# Output of a DFT surrogate for real and hypothetical materials

| Compound | Space group | Method | K_0 [GPa] |
|---|---|---|---|
| orthorhombic AlMgBO4 | Pnma | ML-r²SCAN | 194 |